Surrogate-model predictions for possibly hypothetical materials (not simulated directly).

According to ML-r²SCAN, Ca5BaS6 (space group C2/m) has a heat of formation of -2.41 eV atom⁻¹.

At the ML-r2SCAN+U level, As3 Co2 Na1 O10 (space group P-1) shows a heat of formation of -1.53 eV atom⁻¹.

At the ML-r2SCAN+rVV10 level, Ca1 Se2 Zn1 (space group P-4m2) shows a heat of formation of -1.32 eV atom⁻¹.

At the ML-r2SCAN+rVV10 level, Ag1 Ga1 Se4 Si1 (space group R3) shows a heat of formation of -0.50 eV atom⁻¹.

According to ML-r²SCAN, Nb1 Sn2 Ta1 (space group I4/mmm) has a heat of formation of 0.02 eV atom⁻¹.

At the ML-r²SCAN level, Ir1 Pd2 Sc4 Zn1 (space group R-3m) shows a heat of formation of -0.84 eV atom⁻¹.

At the ML-GGA-PBEsol level, C9 Cr4 Hf9 N5 Zr3 (space group Cmcm) shows a heat of formation of -1.13 eV atom⁻¹.

At the ML-r²SCAN level, Al1 C1 Mg2 (space group R-3m) shows a heat of formation of 0.03 eV atom⁻¹.

At the ML-r²SCAN level, O8 Pt3 Ru1 (space group Immm) shows a heat of formation of -0.75 eV atom⁻¹.

According to ML-r²SCAN, Al3 Fe3 Na1 O14 S2 (space group Pnnm) has a heat of formation of -2.16 eV atom⁻¹.

According to ML-r2SCAN+U, Ag2 Cr1 Ga1 O4 (space group P2/m) has a heat of formation of -1.57 eV atom⁻¹.

According to ML-HSE, O24 P6 V1 W3 (space group P1) has a heat of formation of -2.28 eV atom⁻¹.

At the ML-r²SCAN level, Zr5Sc3Ti6Ge6TeAs (space group I4mm) shows a heat of formation of -0.88 eV atom⁻¹.

According to ML-r2SCAN+rVV10, As1 La4 S2 Sb1 (space group Imm2) has a heat of formation of -2.03 eV atom⁻¹.

According to ML-r2SCAN+rVV10, Sb2 Si1 Sr5 (space group Pnma) has a heat of formation of -0.99 eV atom⁻¹.

According to ML-r2SCANh, Fr1 K4 O15 Ta5 (space group Pmm2) has a heat of formation of -2.89 eV atom⁻¹.